KGeClF2 in P2_1/m, (1 0 0) facet, from the bulk band edges by ML-HSE06 => valence band maximum below the vacuum level 6.37 eV
MgHfCl6 in P-31c, (11-24) facet, from the bulk band edges by ML-r²SCAN+U+rVV10 => valence band maximum below the vacuum level 8.49 eV
TlCuNpS3 in Cmcm, (0 1 0) facet, from the bulk band edges by ML-r²SCAN+rVV10 => valence band maximum below the vacuum level 4.31 eV
C10H4N2S2 in P-1, (0 1 0) facet, from the bulk band edges by ML-r2SCAN => valence band maximum below the vacuum level 5.48 eV